ML-r²SCAN with HSE06's shift predicts that amorphous Ta50La50 oxide (remark: a learned potential made the glass; this method failed a lab check) has a predicted E_g (Tauc) of 5.1 eV.
ML-r²SCAN with HSE06's shift predicts that a-PbTaBiOx (Pb:Ta:Bi = 40:35:25) (remark: a learned potential made the glass; this method failed a lab check) has a predicted E_g (Tauc) of 3.6 eV.
ML-r²SCAN with HSE06's shift predicts that a-HfAlLaTaOx (Hf:Al:La:Ta = 46:28:17:9) (remark: a learned potential made the glass; this method failed a lab check) has a predicted E_g (Tauc) of 5.3 eV.
ML-r²SCAN with HSE06's shift gives amorphous germanium zirconium titanium oxide (Zr/(Ge+Zr+Ti) = 0.35, Ti/(Ge+Zr+Ti) = 0.18) (remark: a learned potential made the glass; this method failed a lab check) a predicted E_g (Tauc) of 4.6 eV.